Neural-network predictions for known or invented materials (not simulated directly).

We ran ML-r2SCAN+rVV10 on MgH2Cl2 (C2/m) and found that its hole effective mass mp* is 3.8 mₑ.

We ran ML-DFT (PBEsol) on AlZnY (10-13) (P63/mmc) and found that its electron work function is 3.49 eV.

When the Ba0.5Pb0.5HfO3–KTaO3 heterointerface grown on La0.5Y0.5Ga0.25Sc0.75O3(001) is calculated with an ML model of a dielectric-dependent hybrid+SOC (remark: this method failed a lab check), the ΔEv (Ba0.5Pb0.5HfO3 relative to KTaO3) is 0.80 eV.

We ran ML-DFT (r2SCAN) on a neutral missing Y atom in Y2BaS4 (Pnma) (Y-rich) and found that its E_f is 9.77 eV.

We ran ML-DFT (r2SCAN) on amorphous S59Zr32B9 oxynitride with 47% N (remark: a learned potential made the glass) and found that its static dielectric constant ε0 is 13.2.

When a neutral missing Ba atom in BaDy2B8O16 (P21/c) (Ba-rich) is calculated with ML-DFT (r2SCAN), the E_f is 11.89 eV.

When Ga2Si2O7 (1 0 0) (P21/c) (from the bulk band edges) is calculated with ML-DFT (r2SCAN), the IP is 9.14 eV.

When melt-quenched amorphous MgSiTaOxNy (Mg:Si:Ta = 66:23:11, O:N = 85:15) is calculated with an ML model of a learned potential, the volumetric mass density is 3.78 g/cm3.

We ran ML-r2SCAN+rVV10 on BeLi2SiS4 (C2221) and found that its formation energy is -1.19 eV/atom.

When NpURb2Se6 (Fm-3m) is calculated with ML-hybrid DFT (HSE06), the optical dielectric constant is 10.2.

We ran ML-r2SCAN+rVV10 with HSE06 band edges on InGa3N4(010) [wurtzite (11-20)] covered by LiF(100) and found that its ΔEv (LiF relative to InGa3N4) is -4.50 eV.

We ran ML-DFT (r2SCAN) on the Bi_Ta + Ta_Bi antisite pair in TaBiBaO6 (P-31c) (charge: 0) and found that its total energy change on exchanging the positions of two nearby atoms is 0.03 eV.